{"compound": "triclinic C₁₆H₁₃IN₂O₄S", "space_group": "P1̄", "method": "ML-r2SCAN+rVV10 shifted to the HSE06 gap", "Abbe number": 13}
{"compound": "Sc6Ir5Cu", "space_group": "Immm", "method": "ML-r2SCAN meta-GGA", "elastic constant (C33) [GPa]": 241}
{"compound": "CsInUTe3", "space_group": "P21/m", "method": "ML-r2SCAN+rVV10", "resistivity times mean free path [×10⁻¹⁶ Ω m²]": 207}
{"compound": "hexagonal C1 Co1 Nb2", "space_group": "P6₃/mmc", "method": "ML-r2SCAN+rVV10", "Young's modulus [GPa]": 224}